Ir(111)/KMgF3(110) (cubic perovskite structure) stack by ML-r²SCAN+rVV10 with HSE06 band edges → n-type Schottky barrier 4.09 eV
La0.6Zr0.4O1.24N0.31/4H-SiC gate stack by ML-r²SCAN with hybrid band edges (remark: a learned potential made the glass; this method failed a lab check) → conduction band discontinuity (barrier for electrons) 0.09 eV